These calculated values have been blurred a little, so none is exact

Within approximate HSE06, the nearest-neighbour pair of Be on the Si sublattice and a single Sc atom replacing Si in 4H-SiC (remark: Be_Si–Sc_Si can rearrange into a lower defect) is found to have an energy lowering upon pairing, Be_Si(-2) + Sc_Si(-1) → Be_Si–Sc_Si(-3) of -0.56 eV.